Estimated by a model fitted to DFT

Within ML-estimated r²SCAN+rVV10, Fm-3m Ag(111) on Pm-3m ZrIr3(100) is found to have a work of separation of 3.15 J/m².